Estimated by a model fitted to DFT

Task: estimate the surrogate r2SCAN+rVV10 result for P4/mmm CoPt(001) on I-4 Cu2ZnSnS4(100) (remark: this method failed a lab check: work of separation).
Answer: interface separation energy 2.74 J m-2

Task: estimate the surrogate r2SCAN+rVV10 result for R3m MoS2(0001) on Fm-3m K2SiF6(111).
Answer: interface separation energy 0.24 J m-2

Task: estimate the surrogate r2SCAN+rVV10 result for tetragonal Ti2N (110) on top of orthorhombic Ba2ZnBi2 (010) (remark: this method failed a lab check: work of separation).
Answer: interface separation energy 1.45 J m-2

Q: What does surrogate r2SCAN+rVV10 give for Pm-3m ZrRh3(110) on Cmcm Sr3Sn2O7(100) (remark: this method failed a lab check: work of separation)?
A: The interface separation energy is 1.25 J m-2.

Task: estimate the surrogate r2SCAN+rVV10 result for Pm-3m YPd3(111) on P63/mmc Co(0001).
Answer: interface separation energy 3.11 J m-2

Task: estimate the surrogate r2SCAN+rVV10 result for Fm-3m TbTe(100) on Fd-3m Si(100) (remark: this method failed a lab check: work of separation).
Answer: interface separation energy 1.31 J m-2

Task: estimate the surrogate r2SCAN+rVV10 result for Pm-3m ZrRu(110) on R-3m Sb2Te2Se(0001) (remark: this method failed a lab check: work of separation).
Answer: interface separation energy 1.79 J m-2

Q: What does surrogate r2SCAN+rVV10 give for L12-ordered CuAu3 (110) on top of CrSi2-type NbGe2 (10-10)?
A: The interface separation energy is 2.66 J m-2.

Q: What does surrogate r2SCAN+rVV10 give for tetragonal BaNb4O6 (001) on top of tetragonal Ca4Sb2O (001) (remark: this method failed a lab check: work of separation)?
A: The interface separation energy is 0.93 J m-2.

Task: estimate the surrogate r2SCAN+rVV10 result for cubic TiC (100) on top of tetragonal Sn (110).
Answer: interface separation energy 1.47 J m-2

Task: estimate the surrogate r2SCAN+rVV10 result for P-3m1 HfTe2(0001) on Pnma ZrPtGe(001).
Answer: interface separation energy 1.1 J m-2

Task: estimate the surrogate r2SCAN+rVV10 result for A15 W (100) on top of hexagonal WB2 (0001).
Answer: interface separation energy 6.47 J m-2

Q: What does surrogate r2SCAN+rVV10 give for cubic BAs (110) on top of orthorhombic Ag2SO4 (011)?
A: The interface separation energy is 1.19 J m-2.

Q: What does surrogate r2SCAN+rVV10 give for hexagonal LiPd (10-10) on top of orthorhombic NiSi (001)?
A: The interface separation energy is 3.46 J m-2.

Q: What does surrogate r2SCAN+rVV10 give for P6/mmm ThNi2(10-10) on Fm-3m LaMg3(110)?
A: The interface separation energy is 3.14 J m-2.

Task: estimate the surrogate r2SCAN+rVV10 result for Zn (0001)/MoO2 (−101) (tugarinovite type) (remark: this method has passed no lab check, and failed one on pairs that react).
Answer: work of interfacial separation per unit area 0.77 J m-2